Task: estimate the ML-r2SCAN+U shifted to the HSE06 gap result for NdCoTeS2 (space group Imm2, no. 44).
Answer: linear absorption coefficient (direct transitions, 589 nm) 36 per μm

Task: estimate the ML-r2SCAN+rVV10 shifted to the HSE06 gap result for C8H7Br2N3S (space group P-1, no. 2).
Answer: linear absorption coefficient (direct transitions, 589 nm) 0 per μm